Surrogate-model predictions

| crystal | theory | remark | work of separation [J/m²] |
|---|---|---|---|
| CaTiO₃(001) [Pnma] with a PbTe(100) [Fm-3m] overlayer | estimated r²SCAN+rVV10 | - | 0.43 |
| Sr₂SnS₄(010) [Ama2] with a Ta₅Ge₃(110) [I4/mcm] overlayer | estimated r²SCAN+rVV10 | this method failed a lab check: work of separation | 1.96 |
| InP(111)A [F-43m] with a BeO(11-20) [P6₃mc] overlayer | estimated r²SCAN+rVV10 | - | 0.41 |
| Sr₂NI(0001) [R-3m] with a GaAs(111)B [F-43m] overlayer | estimated r²SCAN+rVV10 | - | 0.19 |